Learned estimates of DFT results (not calculations):

| compound | space group | theory | result |
|---|---|---|---|
| trigonal CoAl₂S₄ (cobalt aluminum sulfide) | P3̄m1, trigonal | ML-r²SCAN+rVV10 | lowest energy among non-FM spin configurations, referenced to FM -5 meV per magnetic atom |
| monoclinic intermetallic RhSc₃Sn | C2/m, monoclinic | ML-r²SCAN | spin-orbit-corrected formation energy per atom -0.70 eV per atom |
| trigonal RbHf₇C₈ (rubidium hafnium carbide) | P3̄m1, trigonal | ML-r²SCAN | atomic volume 14.0 Å3/atom |
| cubic BaSnO₃(110) on top of cubic Si(111) | - | ML-r²SCAN+rVV10 | shortest interatomic distance across the interface 1.65 angstrom |